Surrogate-model predictions

| crystal | functional | remark | separation work [J/m²] |
|---|---|---|---|
| ScN(100) grown on V₂O₅(001) | ML-predicted r2SCAN+rVV10 | - | 1.09 |
| YNi₂(110) grown on DyH₂(110) | ML-predicted r2SCAN+rVV10 | - | 2.39 |
| YbHg(100) grown on In(110) | ML-predicted r2SCAN+rVV10 | - | 1.89 |
| Mg(101̄1) grown on NiAl(110) | ML-predicted r2SCAN+rVV10 | - | 2 |
| P-6m2 TaN(10-10) on Pnma SrNbO3(101) | ML-predicted r2SCAN+rVV10 | - | 2.35 |
| P4/mbm Hf3Ge2(111) on Pna21 ZnCl2(110) | ML-predicted r2SCAN+rVV10 | this method failed a lab check: work of separation | 1.6 |
| NaO(101̄0) grown on CaHBr(001) | ML-predicted r2SCAN+rVV10 | - | 0.33 |
| YGe₃(001) grown on V(100) | ML-predicted r2SCAN+rVV10 | - | 3.1 |